# Machine-learning estimates for real and hypothetical materials (not simulated directly)

* Hf6Zr4Sb15Rh5 (P4/nmm, #129): ML-r²SCAN plasma frequency 3.35 eV
* Er8Mn3Mo5O28 (C2, #5): ML-r²SCAN+U (remark: 4f levels left out) estimated band gap 0.98 eV
* (Al2O3)0.422(La2O3)0.302(ZrO2)0.155(SiO2)0.121 glass: ML-r²SCAN+rVV10 (remark: a learned potential made the glass) density 4.63 g/cm³
* Fm-3m Pt(100) on Pnma SrTa2O6(100): ML-r²SCAN+rVV10 with HSE06 band edges (remark: this method failed a lab check) electron barrier 1.23 eV
* In(SH)S (Pmn21, #31): ML-r²SCAN and r²SCAN+rVV10 static dielectric constant 12.0
* amorphous SiO2/HfO2 with an oxide layer of 50% Sc and 50% Te: ML-r²SCAN (remark: a learned potential made the glass; this method failed a lab check; the HfO2 is largely crystalline) threshold shift -0.478 V
* In2S5 (2L): ML-r²SCAN+rVV10 (remark: this method failed a lab check) work of separation 0.380 J/m²
* TiMo3N4 (Amm2, #38), neutral N vacancy, N-rich regime: ML-r²SCAN formation energy 1.54 eV
* Pt with Pb in solid solution (550 K): ML-r²SCAN free energy of segregation to grain boundaries -0.59 eV
* I41/amd Zr9S2 (101)/Fm-3m PbSe (100) interface: ML-r²SCAN+rVV10 (remark: this method failed a lab check) work of separation 2.37 J/m²
* La3BiMn8O20 (Pm, #6): ML-r²SCAN+U mean electron effective mass 7.2 electron masses
* Pnma CoB(110) on Fm-3m GeTe(100): ML-r²SCAN+rVV10 (remark: this method failed a lab check) work of separation 2.14 J/m²